Output of a DFT surrogate for possibly hypothetical materials.

| compound | space group | case | method | remark | result |
|---|---|---|---|---|---|
| glassy Se43Ga41Ge10Te6 | - | - | an ML model of a learned potential | - | mass density 4.69 g cm⁻³ |
| Re3Ru on amorphous ZrO2 | - | - | ML-r2SCAN | a learned potential made the glass; this method failed a lab check | effective gate work function φm,eff 4.32 eV |
| monolayer PdSe2 on In(001) | - | - | ML-r2SCAN+rVV10 | - | unrelaxed W_sep 0.68 J/m2 |
| ordered Mg0.25Cd0.75Te | Amm2, #38 | - | ML-r2SCAN, quasi-harmonic to first order | - | r²SCAN orientation-averaged coefficient of linear thermal expansion at 300 K 5.5 ppm/K |
| Li2MoSe4 | Pnma, #62 | (100) surface, from the bulk band edges | ML-HSE06 | - | VBM depth below vacuum 6.22 eV |
| LiCa2(TiN2)I3 | Fd-3m, #227 | calculated at 300 K | ML-r2SCAN | - | isotope-pure lattice thermal conductivity (LTC) 1.69 W m-1 K-1 |
| CaCd2O3 | P-3m1 | (01-12) surface | ML-r2SCAN | - | VBM depth below vacuum 4.76 eV |
| Rb2PdS2 | Immm, #71 | - | ML-HSE06 | - | estimated energy gap 2.18 eV |
| BaMg14Si | Amm2, #38 | - | ML-r2SCAN | - | plasma energy ħω_p 3.68 eV |
| Ba6Ga2O9 | I4/m, #87 | - | ML-r2SCAN and r2SCAN+rVV10 | - | high-frequency relative permittivity 3.78 |
| β-Al0.5In0.25Ga1.25O3/β-AlIn0.5Ga0.5O3 on β-In0.5Ga1.5O3(001) | - | - | an ML model of a dielectric-dependent hybrid with spin–orbit coupling | this method failed a lab check | valence band lineup (β-Al0.5In0.25Ga1.25O3 measured from β-AlIn0.5Ga0.5O3) 0.17 eV |
| TiIrBe2 | Fm-3m, #225 | - | ML-r2SCAN | - | plasma energy ħω_p 5.19 eV |
| Hf5O3N12 | R-3 | (40-41) surface | ML-r2SCAN | - | VBM depth below vacuum 5.46 eV |
| Ta-doped Ru at 500 K | - | - | ML-r2SCAN | - | Gibbs free energy of grain boundary segregation -0.26 eV |
| hexagonal TaB2 (0001) on an orthorhombic GeAsSe (001) substrate | - | - | ML-r2SCAN+rVV10 with HSE06 band edges | this method failed a lab check | Schottky barrier height for electrons 1.26 eV |
| Cd4TeSeS2 | I-42m | - | ML-r2SCAN+rVV10 | without LO-TO splitting | highest Γ-point phonon frequency 269 cm-1 |